ML estimates for possibly hypothetical materials (not calculations):

BiCdInCl6 [P-31c, trigonal] by ML-r2SCAN+rVV10 -> phonon free energy F_ph(50 K) 20.6 meV per atom
NH4Co(HFeO2)Cl2 [C2/c, monoclinic] by ML-r2SCAN+U+rVV10 -> phonon free energy F_ph(50 K) 165.3 meV per atom
ZnNiF6 [P2_1/c, monoclinic] by ML-r²SCAN -> phonon free energy F_ph(50 K) 59.4 meV per atom
Cd2SnSiP4 [I-4, tetragonal] by ML-r²SCAN -> phonon free energy F_ph(50 K) 42.4 meV per atom
cubic Sr2CaWO6 by ML-r²SCAN -> phonon free energy F_ph(50 K) 56.8 meV per atom
CaSnTe2 [P2_1/m, monoclinic] by ML-r2SCAN+rVV10 -> phonon free energy F_ph(50 K) 17.2 meV per atom
EuCuSF [P4/nmm] by ML-r²SCAN -> phonon free energy F_ph(50 K) 30.6 meV per atom
La3GdMg3PoI16 [Pmmn] by ML-r2SCAN+rVV10 -> phonon free energy F_ph(50 K) 14.4 meV per atom
Sr2MgSb2 [Ibam] by ML-r2SCAN+rVV10 -> phonon free energy F_ph(50 K) 21.8 meV per atom
Re2O4Br5 [P1] by ML-r2SCAN+rVV10 -> phonon free energy F_ph(50 K) 45.4 meV per atom
Mg2ScSbN4 [P2/c] by ML-r2SCAN+rVV10 -> phonon free energy F_ph(50 K) 71.6 meV per atom
Pr3Dy21Y8S48 [P1, triclinic] by ML-r²SCAN -> phonon free energy F_ph(50 K) 33.9 meV per atom
YBi2Cu2O4Np2 [I4/mmm] by ML-r2SCAN+rVV10 -> phonon free energy F_ph(50 K) 37.0 meV per atom
K2Sr7Te8 [P-1, triclinic] by ML-r2SCAN+rVV10 -> phonon free energy F_ph(50 K) 16.5 meV per atom
ZnMnN2 [Pna2_1, orthorhombic] by ML-r²SCAN -> phonon free energy F_ph(50 K) 66.6 meV per atom
Ta12V6Sn3O20 [P2/m, monoclinic] by ML-r2SCAN+U -> phonon free energy F_ph(50 K) 58.7 meV per atom